At the ML-r2SCAN+rVV10 with HSE06 band edges level, rhombohedral KErS<sub>2</sub> (10-14) on top of tetragonal SrAu<sub>2</sub>O<sub>4</sub> (112) (remark: 4f levels left out) shows a valence band offset of KErS<sub>2</sub> with respect to SrAu<sub>2</sub>O<sub>4</sub> of 0.8 eV. According to ML-r2SCAN+rVV10, R-3m Ge4As2Te7(0001) on R-3m SrCN2(01-12) (remark: this method failed a lab check) has a work of separation per unit area of 0.3 J/m^2. At the ML-PBEsol level, Ta<sub>4</sub>Ti<sub>6</sub>Ge<sub>6</sub>W<sub>2</sub>C<sub>9</sub> (space group R3) shows a predicted bandgap of 0.0 eV. According to ML-r2SCAN, Ba<sub>2</sub>Cu<sub>3</sub>Ni<sub>3</sub> (space group Pmmm) has a plasma energy ħω_p of 2.9 eV. According to ML-r2SCAN+rVV10, CaSnCl<sub>4</sub> (space group Pm-3n) has an effective mass of electrons of 0.7 m_0. According to ML-HSE06 + spin-orbit coupling, Hg0.3125Zn0.6875S/Zn0.6875Cd0.3125Se0.75Te0.25 on GaAs(001) (remark: this method failed a lab check) has a valence band offset of Hg<sub>0.3125</sub>Zn<sub>0.6875</sub>S with respect to Zn<sub>0.6875</sub>Cd<sub>0.3125</sub>Se<sub>0.75</sub>Te<sub>0.25</sub> of -0.8 eV. At the ML-r2SCAN with hybrid band edges level, Ta<sub>0.7</sub>Sr<sub>0.3</sub>Se<sub>2.05</sub> deposited on Ge (remark: a learned potential made the glass; this method failed a lab check) shows a CBO (Ta<sub>0.7</sub>Sr<sub>0.3</sub>Se<sub>2.05</sub> relative to Ge) of 1.4 eV. At the ML-r2SCAN+rVV10 level, K<sub>3</sub>Ba<sub>2</sub>PaSe<sub>6</sub> (space group C2/m) shows a modulus of elasticity in shear of 17 GPa. At the ML-r2SCAN level, a dilute Cu solute in W (space group Pm-3n) shows a dissolution energy from the elemental solute of 1.2 eV. According to ML-r2SCAN+rVV10, Y<sub>5</sub>GeTe<sub>4</sub> (space group Cmmm) has an enthalpy of formation of -1.5 eV/atom. At the ML-r2SCAN, from the Fermi surface level, Y3MgSn2 (space group P-3m1) shows a direction-averaged plasma frequency of 2.6 eV. At the ML-r2SCAN level, SrGaF<sub>5</sub> (space group P2<sub>1</sub>/c) shows an effective mass of electrons of 0.6 m_0. At the ML-r2SCAN+rVV10 level, NaAgSnTe2 (space group P4/nmm) shows a hole effective mass m<sub>h</sub>* of 0.26 m_0. At the ML-HSE06 + spin-orbit coupling level, Hg0.125Mg0.875S0.9375Se0.0625/Zn0.5625Mg0.4375S0.3125Se0.6875 on Zn0.875Cd0.125Se(001) (remark: this method failed a lab check) shows a conduction band offset of Zn<sub>0.5625</sub>Mg<sub>0.4375</sub>S<sub>0.3125</sub>Se<sub>0.6875</sub> with respect to Hg<sub>0.125</sub>Mg<sub>0.875</sub>S<sub>0.9375</sub>Se<sub>0.0625</sub> of 0.2 eV. At the ML-r2SCAN+U level, CuMn<sub>7</sub>Cl<sub>12</sub> (space group Im-3) shows a predicted bandgap of 2.3 eV. According to ML-r2SCAN+rVV10 with HSE06 band edges, Pa-3 PdAs2(100) on F-43m AlSb(110), fit 3 (remark: this method failed a lab check) has an electron Schottky barrier of 1.1 eV. At the ML-r2SCAN level, La<sub>2</sub>VO<sub>4</sub>(AsO<sub>4</sub>) (space group P1) shows an ε<sub>∞</sub> of 3.8. At the ML-r2SCAN level, the Zn<sub>2</sub>Ge<sub>3</sub>O<sub>8</sub> (1 1 1) surface (space group C2/m) (from the bulk band edges) shows a valence band maximum below the vacuum level of 7.6 eV. At the ML-r2SCAN level, ZnSiAsP (space group Cc) shows a static dielectric constant ε<sub>0</sub> of 12. According to an ML model of a dielectric-dependent hybrid + spin-orbit coupling, SrHf<sub>0.25</sub>Sn<sub>0.75</sub>O<sub>3</sub>/Ba<sub>0.5</sub>Sr<sub>0.5</sub>GeO<sub>3</sub>, coherently strained to (001)-oriented LaGaO<sub>3</sub> (remark: this method failed a lab check) has a conduction band offset of Ba<sub>0.5</sub>Sr<sub>0.5</sub>GeO<sub>3</sub> with respect to SrHf<sub>0.25</sub>Sn<sub>0.75</sub>O<sub>3</sub> of -3.2 eV. At the ML-r2SCAN+rVV10 level, orthorhombic Ba<sub>2</sub>PdF<sub>6</sub> (100)/cubic GaAs (110) (remark: this method failed a lab check) shows a work of separation per unit area of 0.8 J/m^2. According to ML-r2SCAN, YHf on amorphous Al2O3 (remark: a learned potential made the glass; this method failed a lab check) has an effective work function of the metal on the dielectric of 3.4 eV. According to ML-r2SCAN+rVV10, monolayer Bi<sub>2</sub>Te<sub>3</sub> contacted by Ru (11-20) has an energy per unit area to separate the interface into unrelaxed slabs of 4.1 J/m^2. At the ML-r2SCAN+rVV10 level, amorphous In-Ti-Al-O (cation ratio In:Ti:Al = 65:29:6) (remark: a learned potential made the glass) shows a density of 5.9 g/cc. At the ML-r2SCAN level, the FeIrSi<sub>3</sub> (1 1 2) surface (space group P-4c2) shows a WF of 4.8 eV. At the ML-r2SCAN+rVV10 level, Cs<sub>3</sub>AgMg<sub>2</sub>Cl<sub>8</sub> (space group P-3m1) shows a hole effective mass m<sub>h</sub>* of 8 m_0. At the ML-HSE06 level, ZnBe<sub>3</sub>O<sub>4</sub> (space group Pmm2) shows a predicted bandgap of 5.6 eV. At the ML-r2SCAN level, Cs<sub>2</sub>SnF<sub>4</sub> (space group Pnma) shows a modulus of elasticity in shear of 8 GPa. At the ML-r2SCAN+rVV10 level, two-layer ZnB2S6 (remark: this method failed a lab check) shows a separation energy per unit area of 0.29 J/m^2. According to ML-RPBE, the Nb<sub>6</sub>SnBi (1 1 1) surface (space group Pm-3) has a ΔE_N (RPBE) of -2.3 eV. At the ML-r2SCAN level, La2MnS2 (space group I4/mmm) shows a ρ(300 K) of 66 micro-ohm cm. At the ML-r2SCAN level, the o-MgB<sub>12</sub>C<sub>2</sub> (1 1 2) surface (from the bulk band edges) shows a valence band maximum below the vacuum level of 5.6 eV.